Note: every value here is a machine-learned estimate of the named method's result; none was calculated or measured. Some random noise has been added.

At the ML-estimated HSE06 level, the association energy (energy released on pairing, with all species neutral) for Be at a site normally held by Ge paired with a single W interstitial at nearest-neighbour distance in quartz-type GeO2 is about 6.7 eV.
Question: For the first-neighbour pair formed by one Ta atom in an interstitial position and a single Sc interstitial in wurtzite AlN, what is the complex binding energy (sum of the two neutral formation energies minus that of the neutral pair) in ML-estimated HSE06? Answer: 1.0 eV.
Evaluating the neutral complex binding energy for one Fe atom adsorbed on the sheet adjacent to one Li atom adsorbed on the sheet in monolayer MoTe2 with ML-estimated HSE06 gives about 1.10 eV.
[ML-estimated HSE06] The binding energy (cost of moving the two defects far apart, all species neutral) for Au substituting for Be as a nearest neighbour of a single Be vacancy in BeO is 3.4 eV.
The ML-estimated HSE06 data give the defect binding energy (pair and separate parts all uncharged, positive means bound) for the nearest-neighbour pair of a substitutional Fe atom and Mn at an interstitial site in C as about 5.0 eV.
Result for an extra O atom between lattice sites adjacent to the Zr_i defect in rutile GeO2, ML-estimated HSE06 level, binding energy (neutral pair relative to its separate neutral parts, positive if bound): 4.1 eV.
With exchange and correlation described by ML-estimated HSE06, the pair stabilization energy (energy saved by combining two neutral defects into a neutral complex) for Cr substituting for Ga and Br at a site normally held by As side by side in GaAs (F-43m) is about 0.62 eV.
